# Neural-network predictions for possibly hypothetical materials

Sc<sub>16</sub>In<sub>3</sub>Ru<sub>2</sub>Rh<sub>9</sub> in P4/mmm
functional: ML-r2SCAN meta-GGA
modulus of rigidity: 53 GPa

Sr<sub>2</sub>MnPd<sub>3</sub>B<sub>4</sub> in P-4m2
functional: ML-r2SCAN meta-GGA
predicted E<sub>g</sub>: 0.00 eV

Ag<sub>3</sub>ZnF<sub>8</sub> in Cm
functional: ML-r2SCAN meta-GGA
hole effective mass m<sub>p</sub>*: 7.5 m_e

β-Al<sub>1.25</sub>In<sub>0.5</sub>Ga<sub>0.25</sub>O<sub>3</sub>/β-Al<sub>0.75</sub>In<sub>0.25</sub>GaO<sub>3</sub> interface, coherently strained to (−201)-oriented β-In<sub>0.25</sub>Ga<sub>1.75</sub>O<sub>3</sub>
functional: an ML model of a dielectric-dependent hybrid + SOC
remark: this method failed a lab check
ΔE<sub>c</sub> (β-Al<sub>0.75</sub>In<sub>0.25</sub>GaO<sub>3</sub> relative to β-Al<sub>1.25</sub>In<sub>0.5</sub>Ga<sub>0.25</sub>O<sub>3</sub>): -0.17 eV

Pd in Fm-3m, dilute Mn solute
functional: ML-r2SCAN meta-GGA
enthalpy of solution from the pure element: -1.64 eV

Hf<sub>2</sub>Ga<sub>2</sub>N(-112) in P-1
functional: ML-RPBE
DFT-RPBE adsorption energy E<sub>ads</sub> of H: -0.42 eV

TaIr<sub>5</sub>Ga<sub>2</sub> in I4/mmm
functional: ML-r2SCAN meta-GGA
modulus of rigidity: 141 GPa

Ni<sub>2</sub>IrInB in P4/mmm
functional: ML-r2SCAN meta-GGA
bulk modulus: 204 GPa

Zn<sub>2</sub>YTaO<sub>6</sub> in P2<sub>1</sub>/c, oxygen vacancy (V<sub>O</sub>)
functional: ML-HSE06 hybrid DFT
remark: further charges may be stable
ε(+/0) − E<sub>v</sub>: 3.61 eV

glassy Si<sub>21.4</sub>Ca<sub>8.5</sub>Y<sub>6.1</sub>La<sub>4.4</sub>O<sub>44.7</sub>N<sub>14.9</sub>
functional: ML-r²SCAN+rVV10
remark: a learned potential made the glass
formation energy E<sub>f</sub>: -2.82 eV/atom

glassy Te<sub>28.9</sub>Ti<sub>3.5</sub>Sc<sub>2.4</sub>O<sub>58.7</sub>N<sub>6.5</sub>
functional: an ML model of a learned potential
density: 4.60 g/cm^3

Ag<sub>4</sub>TiS<sub>4</sub> in I-42m
functional: ML-r2SCAN meta-GGA
electron effective mass: 1.45 m_e

InP/AlAs interface, coherently strained to (001)-oriented InP
functional: ML-HSE06 + SOC
remark: this method failed a lab check
ΔE<sub>v</sub> (InP relative to AlAs): -0.07 eV

AlGeSiTe(0001) in P-3m1
functional: ML-r²SCAN+rVV10
IP: 4.81 eV

Ca<sub>3</sub>Hf<sub>4</sub>Sn<sub>2</sub>O<sub>15</sub>(023) in Cmcm
functional: ML-r2SCAN meta-GGA
E<sub>surf</sub>: 1.26 J/m2

Ba4BiAsI2 in P2/m, #10, (101)-oriented surface
functional: ML-r²SCAN+rVV10
E<sub>surf</sub>: 0.41 J/m2